Estimates for ideal, clean interfaces

Crystal & Functional & Remark & Work of separation [J/m²] \\
\hline
iridium(111)/B-ended yttrium diboride (0001) (aluminium diboride type) & surrogate r2SCAN+rVV10 & this method has passed no lab check, and failed one on pairs that react & 5.5 \\
pyrochlore bismuth iridate (111) deposited on cubic germanium(111) & surrogate r2SCAN+rVV10 & this method failed a lab check: work of separation & 2 \\
I4/m Nb4N5(001) on Fm-3m KBr(110) & surrogate r2SCAN+rVV10 & this method failed a lab check: work of separation & 0.6 \\
face-centered cubic palladium(100) deposited on cubic scandium trialuminide (111) & surrogate r2SCAN+rVV10 & - & 4.5 \\
orthorhombic AlInN$_{2}$(100) [wurtzite (11-20)] deposited on cubic strontium titanate (110) & surrogate r2SCAN+rVV10 & - & 2.1 \\
cubic zirconium nitride (100) deposited on cubic potassium bromide (100) & surrogate r2SCAN+rVV10 & this method failed a lab check: work of separation & 0.5 \\
cubic YPt$_{3}$(100) deposited on tetragonal Nb$_{4}$N$_{5}$(100) & surrogate r2SCAN+rVV10 & - & 2.9 \\
CsCl-type YAg(100) deposited on cubic lead telluride (100) & surrogate r2SCAN+rVV10 & this method failed a lab check: work of separation & 2 \\